The following values are all machine-learning estimates of the named functional's results, rather than calculations or measurements. Some random noise has been added.

Density functional theory with estimated r²SCAN puts the interface segregation energy (lowest-energy interface site minus semiconductor bulk site) for the Er$_2$Pt/Si (100) interface with one Mo atom in an interstitial position (remark: an idealized interface) at -2.0 eV.
The estimated r²SCAN solute segregation energy (energy with the dopant at its preferred interface site less that with it in the semiconductor) for an interface between SrGe (relaxed from COD 2311053) and Si (110) containing a single Mn interstitial (remark: an idealized interface) is about -1.7 eV.
Going by estimated r²SCAN, the segregation energy (negative when the best interface site is more stable than a site inside the semiconductor) for an interface between Y$_5$Ge$_3$ and Si (100) containing a single Ti interstitial (remark: an idealized interface) should be -1.13 eV.
The entry for In occupying one Si site at the plane of contact between TiAl$_3$ and Si (100) (remark: an idealized interface) records the estimated r²SCAN segregation energy as -1.4 eV.
With estimated r²SCAN, the segregation energy for one H atom in an interstitial position at the boundary between Si (111) and a film of Er$_5$Si$_3$ (remark: an idealized interface) is -2.3 eV.
According to estimated r²SCAN, the interface segregation energy (lowest-energy interface site minus semiconductor bulk site) for one Pt atom in an interstitial position at the interface of Na on Si (100) (remark: an idealized interface) equals -1.4 eV.
Checked the estimated r²SCAN segregation energy (negative when the best interface site is more stable than a site inside the semiconductor) for a single F interstitial at the plane of contact between IrGe and SiGe (110) (remark: an idealized interface) and got about -0.9 eV.
Estimated r²SCAN dopant segregation energy (best interface site relative to the semiconductor interior, negative if the interface is preferred) for an extra Pd atom between lattice sites at the plane of contact between Hf$_5$Si$_3$ and Ge (110) (remark: an idealized interface): -2.29 eV.
Note on substitutional Be on the Si site at an interface site in the PdSi/Si (110) stack (remark: an idealized interface): interface segregation energy (referenced to the dopant inside the semiconductor, negative if the best interface site attracts it) with estimated r²SCAN is -1.5 eV.
What does estimated r²SCAN give for the dopant segregation energy (best interface site relative to the semiconductor interior, negative if the interface is preferred) of a single Ni interstitial at the plane of contact between TaPd$_2$ and Ge (110) (remark: an idealized interface)? about -2.2 eV.
Our estimated r²SCAN estimate of the interfacial dopant segregation energy for one Ta atom in an interstitial position at the junction of YGa and Si (111) (remark: an idealized interface) is -2.90 eV.
